compound, space group, case, theory, result
Cr₂Te₃ (dichromium tritelluride), C2/m, (001) surface plane, an ML model of the study of adsorption in HSE06+D4 (starting from r²SCAN's structures), ΔE_O* (HSE06+D4) 0.9 eV
Be₂O₂₆Ru₉Sr₉Zr₆, Pmmm, (001) surface plane, ML-RPBE, oxygen adsorption energy calculated with the RPBE functional 1.0 eV